Formula & Functional & Interfacial energy γ [J m⁻²] \\
\hline
TaPd2 on Si(111), with segregated Sc & ML-r2SCAN meta-GGA & -0.40 \\
TiCu$_2$Al contact to AlGaAs$_2$ (001) & ML-r2SCAN meta-GGA & 0.95 \\
SrSi contact to CdZnTe$_2$ (001) & ML-r2SCAN meta-GGA & -1.12 \\
CuAl on c-BN(001) & ML-r2SCAN meta-GGA & 3.20 \\
Zr$_2$Ga contact to Ga$_2$AsSb (110) & ML-r2SCAN meta-GGA & 0.09 \\
LaPt5 on AlAs(001) & ML-r2SCAN meta-GGA & 0.24 \\
Er$_3$Si$_5$ contact to AlGaN$_2$ (10$\bar{1}$0) & ML-r2SCAN meta-GGA & 0.23 \\
RhO$_2$ contact to InAs (100) & ML-r2SCAN meta-GGA & -1.84 \\
VRh3 on GaN(10-10) & ML-r2SCAN meta-GGA & 1.90 \\
CrB on AlGaAs2(001) & ML-r2SCAN meta-GGA & 2.31 \\
Nb$_3$Ga contact to CdZnTe$_2$ (110) & ML-r2SCAN meta-GGA & 0.84 \\
TiGa3 on InP(001) & ML-r2SCAN meta-GGA & 0.81 \\
V$_2$H contact to 6H-SiC (0001) & ML-r2SCAN meta-GGA & 1.32 \\
Fe$_3$Pt contact to AlGaAs$_2$ (001) & ML-r2SCAN meta-GGA & 1.74 \\
NbCrN contact to Ge (110) & ML-r2SCAN meta-GGA & 0.56 \\
ZrRh3 on BeTe(001) & ML-r2SCAN meta-GGA & 0.44 \\